Values estimated by a neural network for real and hypothetical materials.

crystal & theory & remark & result \\
\hline
amorphous Si0.8Ga0.2O1.9 on GaSb & ML-r2SCAN with hybrid band edges & a learned potential made the glass; this method failed a lab check & CBO (Si$_{0.8}$Ga$_{0.2}$O$_{1.9}$ relative to GaSb) 2.93 eV \\
a-Ta$_{2}$O$_{5}$/1L-WSe$_{2}$ stack & ML-r2SCAN with hybrid band edges & a learned potential made the glass; this method failed a lab check & CBO (Ta$_{2}$O$_{5}$ relative to WSe$_{2}$) 0.24 eV \\
a-Al$_{0.6}$B$_{0.4}$O$_{1.5}$/1L-WSe$_{2}$ stack & ML-r2SCAN with hybrid band edges & a learned potential made the glass; this method failed a lab check & CBO (Al$_{0.6}$B$_{0.4}$O$_{1.5}$ relative to WSe$_{2}$) 1.81 eV \\
a-Nb$_{0.9}$Y$_{0.1}$O$_{2.4}$/GaN stack & ML-r2SCAN with hybrid band edges & a learned potential made the glass; this method failed a lab check & CBO (Nb$_{0.9}$Y$_{0.1}$O$_{2.4}$ relative to GaN) 0.85 eV \\
a-Lu$_{0.6}$Al$_{0.4}$O$_{1.5}$/GaN stack & ML-r2SCAN with hybrid band edges & a learned potential made the glass; this method failed a lab check & CBO (Lu$_{0.6}$Al$_{0.4}$O$_{1.5}$ relative to GaN) 1.79 eV \\
amorphous Er2Sr2O5 on GaN & ML-r2SCAN with hybrid band edges & a learned potential made the glass; this method failed a lab check; 4f levels left out & CBO (Er$_{2}$Sr$_{2}$O$_{5}$ relative to GaN) 1.35 eV \\
amorphous B0.7La0.3O1.5 on GaN & ML-r2SCAN with hybrid band edges & a learned potential made the glass; this method failed a lab check & CBO (B$_{0.7}$La$_{0.3}$O$_{1.5}$ relative to GaN) 3.33 eV \\
a-Y$_{0.8}$Al$_{0.2}$O$_{1.5}$/1L-MoSe$_{2}$ stack & ML-r2SCAN with hybrid band edges & a learned potential made the glass; this method failed a lab check & CBO (Y$_{0.8}$Al$_{0.2}$O$_{1.5}$ relative to MoSe$_{2}$) 2.99 eV \\
a-Mg$_{0.7}$Nd$_{0.3}$O$_{1.15}$/GaSb stack & ML-r2SCAN with hybrid band edges & a learned potential made the glass; this method failed a lab check; 4f levels left out & CBO (Mg$_{0.7}$Nd$_{0.3}$O$_{1.15}$ relative to GaSb) 2.06 eV \\
a-Nd$_{0.8}$Si$_{0.2}$O$_{1.6}$/1L-MoS$_{2}$ stack & ML-r2SCAN with hybrid band edges & a learned potential made the glass; this method failed a lab check; 4f levels left out & CBO (Nd$_{0.8}$Si$_{0.2}$O$_{1.6}$ relative to MoS$_{2}$) 3.58 eV \\
a-Ti$_{0.6}$Sr$_{0.4}$O$_{1.6}$/Si stack & ML-r2SCAN with hybrid band edges & a learned potential made the glass; this method failed a lab check & CBO (Ti$_{0.6}$Sr$_{0.4}$O$_{1.6}$ relative to Si) 0.90 eV \\
a-Si$_{0.7}$Ga$_{0.3}$O$_{1.85}$/InAs stack & ML-r2SCAN with hybrid band edges & a learned potential made the glass; this method failed a lab check & CBO (Si$_{0.7}$Ga$_{0.3}$O$_{1.85}$ relative to InAs) 3.80 eV \\
amorphous Al2Ti2O7 on InP & ML-r2SCAN with hybrid band edges & a learned potential made the glass; this method failed a lab check & CBO (Al$_{2}$Ti$_{2}$O$_{7}$ relative to InP) 1.73 eV \\
amorphous Ti0.8Hf0.2O2 on GaN & ML-r2SCAN with hybrid band edges & a learned potential made the glass; this method failed a lab check & CBO (Ti$_{0.8}$Hf$_{0.2}$O$_{2}$ relative to GaN) 0.73 eV \\
a-Sc$_{0.6}$Si$_{0.4}$O$_{1.03}$N$_{0.44}$/4H-SiC stack & ML-r2SCAN with hybrid band edges & a learned potential made the glass; this method failed a lab check & CBO (Sc$_{0.6}$Si$_{0.4}$O$_{1.03}$N$_{0.44}$ relative to 4H-SiC) 1.10 eV \\
a-Nb$_{2}$O$_{5}$/4H-SiC stack & ML-r2SCAN with hybrid band edges & a learned potential made the glass; this method failed a lab check & CBO (Nb$_{2}$O$_{5}$ relative to 4H-SiC) -0.19 eV \\